Neural-network predictions (not first-principles results).

SnSe monolayer supported on Au(100)
functional: ML-r2SCAN+rVV10
unrelaxed work of separation W$_{sep}$: 1.02 J/m²

Bi$_{2}$Se$_{3}$ monolayer supported on Ag(110)
functional: ML-r2SCAN+rVV10
unrelaxed work of separation W$_{sep}$: 0.84 J/m²

ZrS$_{3}$ monolayer supported on Co(10$\bar{1}$0)
functional: ML-r2SCAN+rVV10
unrelaxed work of separation W$_{sep}$: 3.31 J/m²

α-In$_{2}$Se$_{3}$ monolayer (octahedral In down) supported on Ga(010)
functional: ML-r2SCAN+rVV10
unrelaxed work of separation W$_{sep}$: 1.82 J/m²

HfS$_{2}$ monolayer supported on Rh(100)
functional: ML-r2SCAN+rVV10
unrelaxed work of separation W$_{sep}$: 2.02 J/m²

monolayer SnSe2 on Td-WTe2
functional: ML-r2SCAN+rVV10
unrelaxed work of separation W$_{sep}$: 0.25 J/m²

arsenene monolayer supported on HfTe$_{2}$
functional: ML-r2SCAN+rVV10
unrelaxed work of separation W$_{sep}$: 0.22 J/m²

PtS$_{2}$ monolayer supported on As(0001)
functional: ML-r2SCAN+rVV10
unrelaxed work of separation W$_{sep}$: 0.28 J/m²

monolayer ZrS3 on PtTe
functional: ML-r2SCAN+rVV10
unrelaxed work of separation W$_{sep}$: 0.30 J/m²

monolayer HfS2 on In(101)
functional: ML-r2SCAN+rVV10
unrelaxed work of separation W$_{sep}$: 0.50 J/m²

GeSe monolayer supported on Ir(110)
functional: ML-r2SCAN+rVV10
unrelaxed work of separation W$_{sep}$: 4.31 J/m²

WSSe monolayer (Se side down) supported on Al(111)
functional: ML-r2SCAN+rVV10
unrelaxed work of separation W$_{sep}$: 0.38 J/m²

GaS monolayer supported on Zn(10$\bar{1}$0)
functional: ML-r2SCAN+rVV10
unrelaxed work of separation W$_{sep}$: 0.31 J/m²

ZrNCl monolayer supported on As(01$\bar{1}$2)
functional: ML-r2SCAN+rVV10
unrelaxed work of separation W$_{sep}$: 0.27 J/m²

monolayer BiOCl on NiAl(110)
functional: ML-r2SCAN+rVV10
unrelaxed work of separation W$_{sep}$: 0.25 J/m²

GeSe monolayer supported on Sb(0001)
functional: ML-r2SCAN+rVV10
unrelaxed work of separation W$_{sep}$: 0.36 J/m²

monolayer WS2 on As(0001)
functional: ML-r2SCAN+rVV10
unrelaxed work of separation W$_{sep}$: 0.27 J/m²

monolayer GeSe on Re(10-10)
functional: ML-r2SCAN+rVV10
unrelaxed work of separation W$_{sep}$: 3.87 J/m²

GaSe monolayer supported on W(100)
functional: ML-r2SCAN+rVV10
unrelaxed work of separation W$_{sep}$: 4.58 J/m²

WSSe monolayer (Se side down) supported on Fe(110)
functional: ML-r2SCAN+rVV10
unrelaxed work of separation W$_{sep}$: 1.19 J/m²

ZrS$_{3}$ monolayer supported on Pt$_{3}$Sn(111)
functional: ML-r2SCAN+rVV10
unrelaxed work of separation W$_{sep}$: 0.86 J/m²

TiS$_{3}$ monolayer supported on VS$_{2}$
functional: ML-r2SCAN+rVV10
unrelaxed work of separation W$_{sep}$: 0.31 J/m²

monolayer PdS2 on TiTe2
functional: ML-r2SCAN+rVV10
unrelaxed work of separation W$_{sep}$: 0.27 J/m²

h-BN monolayer supported on Ga(010)
functional: ML-r2SCAN+rVV10
unrelaxed work of separation W$_{sep}$: 0.22 J/m²